Sr4P2O (I4/mmm); ML-r2SCAN; mean polar LO phonon energy 28.5 meV
CeNa2 (P2); ML-r2SCAN; imaginary dielectric function ε_2 (interband only) at 0.5 eV 64
Sr2MgSbAs (Cmc21); ML-r2SCAN+rVV10 and r2SCAN; highest longitudinal piezoelectric constant e 0.36 C/m2
RaLaAlO4 (P21/m); ML-r2SCAN; r2SCAN-calculated gap in the absence of spin-orbit effects 4.52 eV